1. a-Be0.7La0.3O1.15/4H-SiC interface: ML-r²SCAN with hybrid band edges (remark: a learned potential made the glass; this method failed a lab check) conduction band offset (barrier for electrons) 1.11 eV